These calculated values have been blurred a little, so none is exact.

Approximate r2SCAN meta-GGA predicts the lowest energy found relative to the nearest pair (charge 0, 4.72 Å apart) for the F–N complex (FO–NO) in baddeleyite-type hafnium oxide to be about -0.02 eV.
In this work, the lowest energy found relative to the nearest pair (charge 0, 3.85 Å apart) for Y on Al's site next to Y on Al's site in alpha-Al2O3 (R-3c) at the approximate r2SCAN meta-GGA level is 0.46 eV.
Method: approximate r2SCAN meta-GGA; property: lowest energy found relative to the nearest pair (charge -1, 4.54 Å apart); structure: the Nb–Sr complex (NbHf–SrHf) in m-hafnium oxide; value: 0.3 eV.
For the Al–F complex (AlGe–FO) in tetragonal germanium dioxide, approximate r2SCAN meta-GGA gives the lowest energy found relative to the nearest pair (charge 0, 3.35 Å apart) as 0.32 eV.
The approximate r2SCAN meta-GGA functional places the lowest energy found relative to the nearest pair (charge -1, 4.51 Å apart) for Al on Y's site next to N on O's site in cubic Y2O3 (Ia-3) at about 0.25 eV.
For N on Ge's site next to Sn on Ge's site in diamond-cubic Ge (Fd-3m), the lowest energy found relative to the nearest pair (charge +1, 4.01 Å apart) at the approximate r2SCAN meta-GGA level of theory is about 0.23 eV.
The lowest energy found relative to the nearest pair (charge +4, 5.08 Å apart) that approximate r2SCAN meta-GGA assigns to the Ge–W complex (GeIn–WIn) in bixbyite indium oxide (Ia-3) is 0.02 eV.
The approximate r2SCAN meta-GGA result for the lowest energy found relative to the nearest pair (charge -1, 4.56 Å apart) of Ca on Zr's site next to Nb on Zr's site in monoclinic ZrO2 (P21/c) is 0.33 eV.
If you need the lowest energy found relative to the nearest pair (charge +3, 4.78 Å apart) for the Si–vacancy complex (SiIn–VO) in c-indium oxide, approximate r2SCAN meta-GGA gives 1.28 eV.
If you need the lowest energy found relative to the nearest pair (charge -4, 4.6 Å apart) for the Ba–C complex (BaHf–CO) in m-hafnium oxide, approximate r2SCAN meta-GGA gives about -0.93 eV.
Question: For C on As's site next to C on As's site in zinc-blende GaAs (F-43m), what is the lowest energy found relative to the nearest pair (charge -2, 5.67 Å apart) in approximate r2SCAN meta-GGA? Answer: -0.18 eV.
For the Ca–F complex (CaHf–FO) in monoclinic hafnium oxide, we find the approximate r2SCAN meta-GGA lowest energy found relative to the nearest pair (charge -1, 3.57 Å apart) to be 0.67 eV.
